Calculated results with some random noise added

Task: estimate the approximate DFT-HSE06 result for Sn on Hf's site next to interstitial O in monoclinic HfO2 [P21/c].
Answer: ε(0/−2) − Ev 2.67 eV